## K2Mg7Si4Te3S13 [Cm], S vacancy
ML-r²SCAN+rVV10 with HSE06 band edges results
remark: further charges may be stable
E_c − ε(0/1−): 0.33 eV

## La3UO6I3 [No. 176]
ML-r²SCAN results
vibrational Helmholtz free energy at 1000 K: -360 meV/atom

## Sc2TaNbO4(010) slab [No. 14], from the bulk band edges
ML-r²SCAN results
CBM depth below vacuum: 2.45 eV

## LaZrHf [No. 189]
ML-r²SCAN results
root-mean-square Fermi velocity: 2.94 ×10⁵ m/s

## TiMo2C3 [P-3m1]
ML-r²SCAN results
DOS at the Fermi level: 0.305 per eV per atom

## BaSb2Cl12 [P1]
ML-r²SCAN+SOC results
VB spin-splitting coefficient α: 0.0731 eV Å

## TbSc2Zn2Cu4 [No. 123]
ML-r²SCAN results
absorption cross section per unit volume of a small sphere in water from 400 to 700 nm: 24.8 μm²/μm³

## KNaScBr5 [No. 15]
ML-r²SCAN+rVV10 results
hole DOS mass m_dh: 5.6 m₀

## Ba2Ti9MnAgMo2 [No. 99]
ML-r²SCAN results
stiffness coefficient c66: 32.6 GPa

## MgTi4(VO4)6 [No. 148]
ML-r²SCAN results
polaron-renormalised hole mass: 11.4 m₀

## Zn4Co4CuSn2 [No. 173]
ML-r²SCAN results
DOS at the Fermi level: 0.387 per eV per atom

## BaNb4BiBrO12 [Cmcm]
ML-HSE06+D3 results
mass density: 6.11 g/cm^3

## TaNbMoMn [No. 1]
ML-r²SCAN results
D(E_F) with spin-orbit interaction: 0.566 per eV per atom

## ReRuOs2 [No. 2]
ML-r²SCAN results
D(E_F) with spin-orbit interaction: 0.68 per eV per atom

## MgZnSnO4 [No. 74]
ML-r²SCAN results
hole effective mass along the c axis: 3.0 m₀

## SmOs2P2 [Fddd]
ML-r²SCAN results
stiffness coefficient c12: 150 GPa